According to ML-r2SCAN+rVV10, the (001) LiBaPS₄ surface (space group Pnma) has a specific surface energy of 0.39 J/m^2.